Estimates, from a fitted model

For each compound: ML-estimated thermal conductivity k [W/(cm K)]; ML-estimated enthalpy of formation [eV per atom]; ML-estimated linear thermal expansivity [10⁻⁶ K⁻¹]
CeOBiSe2 is 0.0082 -1.80 15.6
BiAuClO3 is 0.0163 -0.74 16.0
Hg(GaTe2)2 is 0.0126 -0.38 9.7
AuH2C2PCsF3 is 0.0117 -1.07 30.8
Zn4SiAs4 is 0.0245 -0.28 10.5
NiBiSCl2 is 0.0097 -0.73 17.8
NaIrO2 is 0.108 -1.22 11.0
Tb3ONS2 is 0.0244 -2.67 8.9
Mg2Sn0.07Si0.93 is 0.052 -0.22 13.2
Fd-3m AgBi2Cl7 is 0.00359 -0.94 23.3
Sr3I2O2 is 0.0162 -2.68 22.0
AlAg3Se4 is 0.0372 -0.39 8.7
tetragonal RbCoTe2 (I4/mcm, #140) is 0.0224 -0.54 23.6
Ca2NdIrS6 is 0.0146 -1.67 12.2
Zr3Pd3Sb4 is 0.0297 -0.85 11.9
TaTe3BrO8 is 0.0137 -1.62 15.1
Al2V9CrSb5 is 0.0351 -0.28 11.8
YbCo4Tl is 0.136 -0.10 14.6
YbSm2IO4 is 0.0281 -3.44 11.2
Ho2Te3 is 0.0136 -1.56 12.2
Si3P4 is 0.120 -0.23 6.2
SnSbTe3 is 0.0051 -0.19 17.0
CsLaZn4P2O11 is 0.0156 -2.51 9.6
Cs2KVS4 is 0.0080 -1.33 29.1